## HgY₂S₄ [Fd-3m]
ML-DFT (r2SCAN) results
εs: 18.1